# Approximate values from a learned model (not calculations)

Formula, Symmetry, Theory, Elastic constant (C44) [GPa]
orthorhombic Hf3TaCr2Tc4W6, #36, ML-DFT (r2SCAN), 103.6
tetragonal Li2Yb2Be13Sb3, #111, ML-DFT (r2SCAN), 64.8
tetragonal Cu3GeSe4, #121, ML-r²SCAN+rVV10, 38.4
cubic ZrNiCoP, #216, ML-DFT (r2SCAN), 84.1
tetragonal LaTi2, #139, ML-DFT (r2SCAN), 28.6
monoclinic HfCa2Pd4As4, #6, ML-DFT (r2SCAN), 39.0
tetragonal La2IrZnC, #123, ML-DFT (r2SCAN), 25.1
cubic Co2MnZn, #225, ML-DFT (r2SCAN), 137.4
Zn6PdIn2, P-62m, ML-DFT (r2SCAN), 20.5
trigonal PtTi2Te6, #162, ML-r²SCAN+rVV10, 9.4
monoclinic Sr3Sc7Ga4, #12, ML-DFT (r2SCAN), 35.0
orthorhombic Ga4MoFe, #65, ML-DFT (r2SCAN), 84.3
AuSbSnSe3, Cmcm, ML-DFT (r2SCAN), 12.4
orthorhombic CaSnPdGa, #38, ML-DFT (r2SCAN), 33.4
rhombohedral Ba3Mg2Sc7, #166, ML-DFT (r2SCAN), 15.5
tetragonal RhIrPt2, #99, ML-DFT (r2SCAN), 147.3
Y4GeON2, I4/mmm, ML-DFT (r2SCAN), 79.0
cubic SrSc, #221, ML-DFT (r2SCAN), 20.5
trigonal Ca8Al2As4O5, #164, ML-r²SCAN+rVV10, 46.1
monoclinic Ni5Zn, #12, ML-DFT (r2SCAN), 119.0
hexagonal Ba2Mg6Ag3, #189, ML-DFT (r2SCAN), 12.6
Mg3CoPd2Ag3, P-62m, ML-DFT (r2SCAN), 43.1
tetragonal CdTi2O4, #88, ML-r²SCAN+U, 56.2
tetragonal CaMg3ZnGa2Ni2, #115, ML-DFT (r2SCAN), 39.2
monoclinic praseodymium(III) phosphate, #14, ML-DFT (r2SCAN), 60.9
tetragonal Al4GeSe3, #139, ML-r²SCAN+rVV10, 42.2
monoclinic SiNb2S6, #12, ML-r²SCAN+rVV10, 26.0
monoclinic lithium tetraselenophosphate, #4, ML-DFT (r2SCAN), 10.7
trigonal Mg3Ti3Al2O12, #164, ML-r²SCAN+U and PBEsol+U, 47.9
SrBaZnSb2, I4mm, ML-DFT (r2SCAN), 12.8
orthorhombic Ta3Sn5, #65, ML-DFT (r2SCAN), 59.2
rhombohedral AsAlTe2, #166, ML-r²SCAN+rVV10, 35.7